Surrogate-model predictions

the hexagonal SrPd5 (11-21)/CsCl-type YbPd (110) interface was studied in ML-estimated r2SCAN+rVV10, where its interfacial work of separation equals 2.68 J/m². Pm-3m CoAl(110) on Pnma CsPbBr3(010) was studied in ML-estimated r2SCAN+rVV10 (remark: this method failed a lab check: work of separation), where its interfacial work of separation equals 0.88 J/m². Within ML-estimated r2SCAN+rVV10, Pnma Pt3Ge2(001) on Fm-3m Cs2PbCl6(111) (remark: this method failed a lab check: work of separation) is found to have an interfacial work of separation of 0.69 J/m². the B2 ErMg (100)/rhombohedral SbI3 (0001) interface was studied in ML-estimated r2SCAN+rVV10 (remark: this method failed a lab check: work of separation), where its interfacial work of separation equals 2.26 J/m².